## Cu₂BeSiTeSe₃ in Cm, V_Cu migration, ion charge: 1, path: the easiest
ML-HSE06 on a learned potential's paths results
diffusion energy barrier: 0.65 eV